ML estimates for materials that may not exist (not calculations):

| compound | symmetry | case | theory | remark | result |
|---|---|---|---|---|---|
| cubic Y₂CaO₄ | Fd3̄m, No. 227 | interstitial H | an ML model of the study of a defect (r2SCAN, against HSE06's band edges) | further charges may be stable | ΔH_f of the defect at E_F = E_VBM + E_g/2 in its most favorable growth limit 1.08 eV |
| monoclinic Sc₂Ta₃B₂₀W₅ | C2/c, No. 15 | - | ML-r²SCAN | - | plasma energy ħω_p 4.11 eV |
| Rb2Ti(PO4)2 | P-3 | (11-20) surface | ML-r²SCAN | - | valence band maximum below the vacuum level 6.75 eV |
| orthorhombic In₂ZnGeN₄ | Pna2₁, No. 33 | In hopping between interstitial positions, ion charge: 2, path: the easiest | ML-HSE06 on a learned potential's paths | - | diffusion barrier 0.75 eV |
| titanium in palladium at 600 K | - | - | ML-r²SCAN | - | GB segregation free energy -0.02 eV |
| orthorhombic Cd₂ZrS₆ | C222₁, No. 20 | - | ML-r2SCAN+rVV10 | - | static dielectric constant ε_0 14.2 |
| Pm3̄m TiRu(110) deposited on F4̄3m InP(111)B | - | - | ML-r2SCAN+rVV10 | this method failed a lab check | work of interfacial separation 3.14 J/m^2 |
| NiZr/ZrO₂ gate stack, interfacial oxygen 4.5 nm⁻² | - | - | ML-r²SCAN | a learned potential made the glass; this method failed a lab check | eWF 3.66 eV |
| tetragonal Sn (tin) | I4₁/amd, No. 141 | dilute solid solution of germanium | ML-r²SCAN | - | solution energy relative to the elemental solute 0.47 eV |
| V4Ni2C | Fd-3m | C migration by the vacancy mechanism, path: the easiest | ML-r2SCAN on a learned potential's paths | - | diffusion barrier 3.40 eV |
| tetragonal Cu₇Ga₂₁Ge₂(211) slab | I4/m, No. 87 | - | ML-r²SCAN | - | work function 4.34 eV |
| AlP0.5625Sb0.4375/Zn0.25Cd0.125Mg0.625Se on GaAs(110) | - | - | ML-HSE06 + SOC | this method failed a lab check | conduction band discontinuity ΔE_c (positive if higher in Zn₀.₂₅Cd₀.₁₂₅Mg₀.₆₂₅Se) 0.16 eV |
| Al0.625Ga0.375P0.625Sb0.375/Si0.03125Ge0.84375Sn0.125 on GaAs(001) | - | - | ML-HSE06 + SOC | this method failed a lab check | conduction band discontinuity ΔE_c (positive if higher in Si₀.₀₃₁₂₅Ge₀.₈₄₃₇₅Sn₀.₁₂₅) -0.12 eV |
| monoclinic InSrP₁₂ON₂₁ | Pm, No. 6 | - | ML-r²SCAN | - | r2SCAN electronic dielectric constant 4.20 |
| melt-quenched amorphous Si₀.₄₅Sr₀.₃₂Y₀.₂₃O₁.₅₆ | - | - | ML-r²SCAN | a learned potential made the glass | formation energy per atom -3.29 eV/atom |
| melt-quenched amorphous silicon aluminum oxynitride (Al/(Si+Al) = 0.17, N/(N+O) = 0.23) | - | - | ML-r2SCAN with HSE06's shift | a learned potential made the glass; this method failed a lab check | estimated optical band gap E_g from the Tauc plot 5.82 eV |